Estimates for ideal, clean interfaces

According to ML-estimated r2SCAN+rVV10, rhombohedral KLaTe2 (10-14) on a tetragonal lanthanum oxyfluoride (100) substrate has an ideal work of separation of 0.6 J/m2. According to ML-estimated r2SCAN+rVV10, tellurium dioxide (101) (paratellurite structure) with an osmium (0001) overlayer (remark: this method failed a lab check: a work of adhesion's change between two substrates) has an ideal work of separation of 1.1 J/m2. According to ML-estimated r2SCAN+rVV10, orthorhombic YGe3 (021) on an orthorhombic Ag3Sn (100) substrate has an ideal work of separation of 1.5 J/m2. According to ML-estimated r2SCAN+rVV10, Pm-3m SrHg(100) on Fm-3m LiF(100) (remark: this method failed a lab check: work of separation) has an ideal work of separation of 0.5 J/m2. According to ML-estimated r2SCAN+rVV10, Hf(0001) on NiSi2(110) (fluorite structure) (remark: this method has passed no lab check, and failed one on pairs that react) has an ideal work of separation of 4 J/m2. According to ML-estimated r2SCAN+rVV10, cubic tantalum nitride (100) on a hexagonal Ti2InN (0001) substrate has an ideal work of separation of 4.2 J/m2. According to ML-estimated r2SCAN+rVV10, cubic LuIr2 (110) on a cubic calcium pyroniobate (110) substrate (remark: this method failed a lab check: work of separation) has an ideal work of separation of 1.6 J/m2. According to ML-estimated r2SCAN+rVV10, hexagonal Ti3Se4 (10-10) on a tetragonal pentaniobium trisilicide (101) substrate has an ideal work of separation of 2.2 J/m2. According to ML-estimated r2SCAN+rVV10, tetragonal trinickel phosphide (101) on an orthorhombic titanium digermanide (001) substrate has an ideal work of separation of 3.2 J/m2. At the ML-estimated r2SCAN+rVV10 level, I41md TaP(103) on Fm-3m NaI(110) (remark: this method failed a lab check: work of separation) shows an ideal work of separation of 0.4 J/m2. According to ML-estimated r2SCAN+rVV10, cubic VTc (111) on a tetragonal diiron boride (001) substrate has an ideal work of separation of 5 J/m2. According to ML-estimated r2SCAN+rVV10, rhombohedral Ba3As2O8 (0001) on a cubic RuGe (100) substrate has an ideal work of separation of 0.6 J/m2.